ML-r2SCAN+rVV10 with HSE06 band edges gives Pm-3n Mo3Si(110)/I4/mmm Ba3In2O6(001) (remark: this method failed a lab check) an n-type SBH of -0.4 eV.